Machine-learning estimates, not calculations

{"formula": "hexagonal Co(10-11)/CsCl-type TmTl(111) interface", "xc": "ML-r2SCAN+rVV10", "interface separation energy [J m-2]": 3}
{"formula": "monoclinic Ga2Se3(010)/orthorhombic MoO3(100) interface", "xc": "ML-r2SCAN+rVV10", "interface separation energy [J m-2]": 0.3}
{"formula": "cubic FeRh(110)/hexagonal V2AlC(0001) interface", "xc": "ML-r2SCAN+rVV10", "interface separation energy [J m-2]": 4.7}
{"formula": "orthorhombic Zr3AlN(001)/rhombohedral RbTmO2(0001) interface", "xc": "ML-r2SCAN+rVV10", "remark": "this method failed a lab check: work of separation", "interface separation energy [J m-2]": 0.4}
{"formula": "Cu(001) on CuAl2-structured Ni2B(112)", "xc": "ML-r2SCAN+rVV10", "remark": "this method has passed no lab check, and failed one on pairs that react", "work of interfacial separation per unit area [J m-2]": 3.7}
{"formula": "P4/mmm NbIr(110) on Pna21 ZnCl2(100)", "xc": "ML-r2SCAN+rVV10", "remark": "this method failed a lab check: work of separation", "interface separation energy [J m-2]": 1.5}
{"formula": "cubic SrHg(100)/monoclinic Ni3Sn4(100) interface", "xc": "ML-r2SCAN+rVV10", "interface separation energy [J m-2]": 2}
{"formula": "Cmcm Ta3N5(001) on R-3m RbTmO2(10-14)", "xc": "ML-r2SCAN+rVV10", "interface separation energy [J m-2]": 1.3}
{"formula": "tetragonal Mo5Ge3(110)/tetragonal CuAl2(101) interface", "xc": "ML-r2SCAN+rVV10", "interface separation energy [J m-2]": 3.2}
{"formula": "In(101) on molybdenum disilicide-structured WSi2(101)", "xc": "ML-r2SCAN+rVV10", "remark": "this method has passed no lab check, and failed one on pairs that react", "work of interfacial separation per unit area [J m-2]": 1.7}
{"formula": "I4/mmm VNi3(101) on Fm-3m Ac(111)", "xc": "ML-r2SCAN+rVV10", "interface separation energy [J m-2]": 3.5}
{"formula": "Co(0001) on TiO2-ended BaTiO3(001) (cubic perovskite structure)", "xc": "ML-r2SCAN+rVV10", "remark": "this method failed a lab check: a work of adhesion's change between two substrates", "work of interfacial separation per unit area [J m-2]": 1.8}
{"formula": "tetragonal FePt(101)/monoclinic Sr2Ru3O10(10-1) interface", "xc": "ML-r2SCAN+rVV10", "interface separation energy [J m-2]": 2.2}
{"formula": "tetragonal Hf2Ge(101)/hexagonal Hf(0001) interface", "xc": "ML-r2SCAN+rVV10", "interface separation energy [J m-2]": 3.4}
{"formula": "cubic PtAl(100)/cubic Ir(110) interface", "xc": "ML-r2SCAN+rVV10", "interface separation energy [J m-2]": 3.9}
{"formula": "fcc Al(111)/trigonal CaI2(0001) interface", "xc": "ML-r2SCAN+rVV10", "remark": "this method failed a lab check: work of separation", "interface separation energy [J m-2]": 0.2}
{"formula": "cubic AuZn(110)/orthorhombic Nb3B4(001) interface", "xc": "ML-r2SCAN+rVV10", "interface separation energy [J m-2]": 3.3}
{"formula": "cubic ScPt3(100)/hexagonal BaAgP(10-10) interface", "xc": "ML-r2SCAN+rVV10", "remark": "this method failed a lab check: work of separation", "interface separation energy [J m-2]": 2.2}
{"formula": "P63/mmc Ru(0001) on P-4m2 AlGaAs2(001) [zincblende (100)]", "xc": "ML-r2SCAN+rVV10", "remark": "this method failed a lab check: work of separation", "interface separation energy [J m-2]": 2.4}
{"formula": "P-3m1 Ni2In3(0001) on P63/mmc WS2(0001)", "xc": "ML-r2SCAN+rVV10", "remark": "this method failed a lab check: work of separation", "interface separation energy [J m-2]": 0.5}
{"formula": "Bi(0001) on TiO2-terminated cubic perovskite-structured BaTiO3(001)", "xc": "ML-r2SCAN+rVV10", "remark": "this method failed a lab check: a work of adhesion's change between two substrates", "work of interfacial separation per unit area [J m-2]": 0.5}
{"formula": "cubic RuAl(111)/hexagonal Hf(10-11) interface", "xc": "ML-r2SCAN+rVV10", "interface separation energy [J m-2]": 5.4}
{"formula": "Fd-3m Ge(110) on Cmc21 Sr2Nb2O7(010)", "xc": "ML-r2SCAN+rVV10", "interface separation energy [J m-2]": 0.7}
{"formula": "tetragonal ZnSiAs2(110)/orthorhombic MoO3(100) interface", "xc": "ML-r2SCAN+rVV10", "interface separation energy [J m-2]": 0.7}
{"formula": "rhombohedral Ba2PCl(10-14)/tetragonal TeO2(101) interface", "xc": "ML-r2SCAN+rVV10", "interface separation energy [J m-2]": 1.5}
{"formula": "Cu3Au-type PaIr3(111)/fcc Pt(111) interface", "xc": "ML-r2SCAN+rVV10", "interface separation energy [J m-2]": 4.7}
{"formula": "Al3Sc(111) on Y-terminated aluminium diboride-structured YB2(11−21)", "xc": "ML-r2SCAN+rVV10", "remark": "this method has passed no lab check, and failed one on pairs that react", "work of interfacial separation per unit area [J m-2]": 1.8}
{"formula": "tetragonal NbPd3(001)/perovskite YScO3(001) interface", "xc": "ML-r2SCAN+rVV10", "remark": "this method failed a lab check: work of separation", "interface separation energy [J m-2]": 2.4}
{"formula": "hexagonal LiPd(10-11)/rhombohedral Al2O3(0001) interface", "xc": "ML-r2SCAN+rVV10", "remark": "this method failed a lab check: work of separation", "interface separation energy [J m-2]": 2}
{"formula": "hexagonal Mg(10-10)/rhombohedral ZnSnF6(01-12) interface", "xc": "ML-r2SCAN+rVV10", "remark": "this method failed a lab check: work of separation", "interface separation energy [J m-2]": 3.5}
{"formula": "rhombohedral Zr3O(10-11)/cubic BaMoO3(100) interface", "xc": "ML-r2SCAN+rVV10", "interface separation energy [J m-2]": 3.1}
{"formula": "L12 HfIr3(100)/fcc Pb(100) interface", "xc": "ML-r2SCAN+rVV10", "interface separation energy [J m-2]": 3}